These calculated values have been blurred a little, so none is exact.

According to approximate HSE, the binding energy E<sub>b</sub> for neutral defects (isolated defects minus complex) for a Hf<sub>In</sub>-Zr<sub>In</sub> pair in bixbyite indium sesquioxide (Ia-3) equals -0.08 eV.
Approximate r2SCAN (VASP, relaxed, k points: 4) puts the ΔE<sub>seg</sub> (bulk reference) for B substituting for Si in plane 1 (site 1, 4 Si neighbors) at the a-Y<sub>0.33</sub>Si<sub>0.67</sub>/Si interface, sample 4 at -0.18 eV.
With exchange and correlation described by approximate PBE0, the E(+1/0) - E<sub>VBM</sub> for an Al<sub>Zr</sub>-F<sub>O</sub> pair in m-zirconium oxide is 1.0 eV.
If approximate HSE is used for a F<sub>i</sub>-F<sub>i</sub> pair in 4H-carborundum (remark: the host may rearrange around F_i–F_i(+2)), the resulting E<sub>CBM</sub> - E(+2/0) is 2.4 eV.
According to approximate r2SCAN+rVV10 with HSE06 band edges, the valence band offset (InSe relative to InOBr) for InOBr/InSe bilayer (remark: this method failed a lab check: barrier for holes) equals about 1.04 eV.
Turning to Hf on Si's site next to Mg on Si's site in alpha-quartz SiO2 (P3221) (remark: the host may rearrange around Hf_Si–Mg_Si(0); the host may rearrange around Mg_Si(0)), the approximate HSE binding energy E<sub>b</sub> for neutral defects (isolated defects minus complex) amounts to about 2.41 eV.
The approximate HSE data give the highest transition state energy for dopant hopping for Sn migration by the vacancy mechanism in C (Fd-3m, diamond-cubic, on C's site, paired with a vacancy of C, charge -2) (remark: r2SCAN's barrier changed by -0.90 eV from the smaller supercell to the larger, so it may not be converged in the cell's size) as about 10.0 eV.
The approximate HSE value of the E(-1/-2) - E<sub>VBM</sub> for a C<sub>N</sub>-Vac<sub>N</sub> pair in β-trisilicon tetranitride is 3.7 eV.
Going by approximate HSE06 with spin–orbit coupling, the conduction band offset (GaAs<sub>0.875</sub>Sb<sub>0.125</sub> relative to Al<sub>0.125</sub>Ga<sub>0.875</sub>As) for the Al<sub>x</sub>Ga<sub>1−x</sub>As (x = 0.125)/GaAs<sub>1−x</sub>Sb<sub>x</sub> (x = 0.125) heterojunction, pseudomorphic on GaAs<sub>0.875</sub>Sb<sub>0.125</sub>(001) should be about 0.13 eV.
Question: For an Y<sub>Zr</sub>-F<sub>i</sub> pair in monoclinic zirconium oxide (remark: Y_Zr–F_i(0) can rearrange into a lower defect; the host may rearrange around Y_Zr–F_i(0); Y_Zr–F_i can rearrange into a lower defect), what is the E(0/-2) - E<sub>VBM</sub> in approximate PBE0? Answer: 1.99 eV.
Here the binding energy E<sub>b</sub> for neutral defects (isolated defects minus complex) for a Sb<sub>Si</sub>-Sn<sub>Ge</sub> pair in zinc-blende Si<sub>0.5</sub>Ge<sub>0.5</sub> (F-43m, an ordered alloy) (remark: Sn_Ge(0) can rearrange into a lower defect) is given by approximate HSE as 0.3 eV.
Question: For a Be<sub>C</sub>-Ge<sub>C</sub> pair in carbon (Fd-3m), what is the binding energy E<sub>b</sub> for neutral defects (isolated defects minus complex) in approximate HSE? Answer: 3.1 eV.
